Approximate values from a learned model (not calculations).

[ML-r2SCAN+rVV10] C30H38S12 in P-1: mean κ_lat at 300 K with no phonon–isotope scattering (r2SCAN phonon BTE) = 1.41 W/(m K)
[ML-r2SCAN+U] Cu3B7O13 in R-3: formation energy per atom = -2.13 eV/atom
[ML-hybrid DFT (HSE06)] CrV3(NLa4)6 in P1: estimated bandgap energy = 0.00 eV
[ML-r2SCAN+rVV10 with HSE06 band edges] hexagonal Ru (0001)/orthorhombic PbO (100) (remark: this method failed a lab check): n-type SBH = 0.55 eV
[ML-DFT (r2SCAN)] BaCdGeS4 in Fdd2, neutral Cd vacancy, Cd-rich: E_form = 3.59 eV
[ML-r2SCAN+rVV10 with HSE06 band edges] orthorhombic YGe3 (010)/cubic PbSe (100) (remark: this method failed a lab check): n-type SBH = -0.42 eV
[ML-r2SCAN+U and HSE06] La2Ti4O11 in P63/m: electronic contribution to the dielectric constant = 4.83
[ML-DFT (r2SCAN)] crystalline W3HfC4 on a-Al2O3 (remark: a learned potential made the glass; this method failed a lab check): WF_eff = 3.96 eV
[ML-DFT (r2SCAN)] glassy Si-Al-P-O (cation ratio Si:Al:P = 53:28:19) (remark: a learned potential made the glass): static relative permittivity = 4.39
[an ML model of a learned potential] glassy gallium-antimony-selenium-sulfur (14 at.% Ga, 16 at.% Sb, 27 at.% Se and 43 at.% S): density = 4.04 g/cc
[ML-r2SCAN+rVV10] As in R-3m, dilute Fe impurity: solution energy relative to the elemental solute = 1.23 eV
[ML-hybrid DFT (HSE06)] Ac2Si2O7 in P-1, (001) surface, from the bulk band edges: VBM depth below vacuum = 7.12 eV
[ML-r2SCAN+rVV10 with HSE06 band edges] Na (110) in contact with Si2N2O (110) (sinoite structure): n-type SBH = 3.15 eV
[ML-DFT (r2SCAN)] Ba6ScSn4Ge8B in P-3: rigidity modulus = 22.5 GPa
[ML-r2SCAN+rVV10] tetragonal ZnF2 (101)/monoclinic Bi2Se3O10 (100) junction (remark: this method failed a lab check): ideal work of separation (W_sep) = 0.71 J/m²
[ML-r2SCAN+rVV10] Ti2H14C16N2O3 in P-1: formation energy per atom = -0.34 eV/atom
[ML-r2SCAN, quasi-harmonic to first order] S6Ni23 in Cmme: αV/3 at 300 K (r2SCAN) = 12.2 ×10⁻⁶ K⁻¹
[ML-DFT (r2SCAN)] Ti16Ga7Nd8La in P-6m2: rigidity modulus = 38.7 GPa
[ML-DFT (r2SCAN)] SrPd2 in Fd-3m: formation energy per atom = -0.67 eV/atom
[ML-r2SCAN, without spin-orbit coupling, over all directions] Ca5Cr2N7 in P4_2/mbc: conduction-band effective mass = 2.77 mₑ
[ML-r2SCAN with HSE06 band edges] CdGeP2 in I-42d, vanadium substituting for Cd, at the allowed chemical potentials that minimize its formation energy (remark: further charges may be stable): formation energy ΔEf with the Fermi level at the center of the bandgap = 1.37 eV
[ML-r2SCAN+rVV10] P10H10F4N3NbO in Cc: conduction-band effective mass = 7.2 mₑ
[ML-HSE06+SOC] In0.3125Al0.6875As0.5P0.5/AlAs1−xPx (x = 0.75) heterojunction, coherently strained to (001)-oriented Si (remark: this method failed a lab check): ΔEc (AlAs0.25P0.75 relative to In0.3125Al0.6875As0.5P0.5) = -0.14 eV
[ML-r2SCAN+rVV10] Sr3SnSeS3(31-3) in Cm: VBM depth below vacuum = 4.06 eV
[ML-r2SCAN with hybrid band edges] film of a-Be0.6Y0.4O0.73N0.31 on InGaSb2 (remark: a learned potential made the glass; this method failed a lab check): conduction band offset (barrier for electrons) = 2.80 eV
[ML-hybrid DFT (HSE06)] C9H17NO4 in P21, (11-1) surface, from the bulk band edges: VBM depth below vacuum = 6.83 eV
[ML-DFT (r2SCAN)] La2Rh3Ge5 in Ibam: estimated bandgap energy = 0.00 eV
[an ML model of a learned potential] glassy germanium-arsenic-selenium (17 at.% Ge, 10 at.% As and 73 at.% Se): density = 4.00 g/cc
[ML-r2SCAN+rVV10 with HSE06 band edges] hexagonal TaB2 (0001)/tetragonal Sr2ZnN2 (110) (remark: this method failed a lab check): n-type SBH = 0.08 eV
[ML-r2SCAN with HSE06 band edges] orthorhombic Al2Mo3O12, Ti substituting for Al, at the allowed chemical potentials that minimize its formation energy (remark: further charges may be stable): formation energy ΔEf with the Fermi level at the center of the bandgap = 0.00 eV
[an ML model of the study of adsorption in HSE06 (starting from r2SCAN+rVV10's structures)] CsSc3Te4 in P-3m1, (0001) surface: HSE06 adsorption energy of CO = -0.35 eV
[ML-r2SCAN+rVV10 with HSE06 band edges] Ga2Cu3Si4Ag3Se12 in P-43m, Se vacancy, at the allowed chemical potentials that minimize its formation energy (remark: further charges may be stable): formation energy ΔEf with the Fermi level at the center of the bandgap = 1.57 eV